* V<sub>2</sub>TeSe<sub>3</sub> (P-6m2): ML-r2SCAN+rVV10 spin polarisation at Fermi level 14 %
* Sr-Ti-Cu compound SrTi<sub>4</sub>Cu<sub>6</sub> (I-42m): ML-r2SCAN daylight through a 10 nm film 29 %